Within ML-r²SCAN with HSE06 band edges, a H interstitial defect (H_i) in tetragonal AgCuHgS4Si (space group I-4) (growth conditions giving the lowest defect formation energy) (remark: further charges may be stable) is found to have an E_form (EF at midgap) of 1.2 eV.